Output of a DFT surrogate for materials that may not exist

Calculations on a (11-20) slab of rhombohedral Zn4GaGe3AsS10 [No. 160] with ML-DFT-r2SCAN yield an ionization potential (IP) of 5.81 eV. Calculations on Cu20GeO12(AsO4)7 [P1] with ML-r2SCAN+U yield an elastic shear modulus of 40.6 GPa.